| Compound | Space group | Case | Functional | Remark | Formation energy with Fermi level in mid gap [eV] |
|---|---|---|---|---|---|
| Al2BaGeS6 | #1 | barium-site vacancy (V_Ba), at the chemical potential limit most favorable to the defect | ML-r²SCAN+rVV10 with HSE06 band edges | further charges may be stable | 0.77 |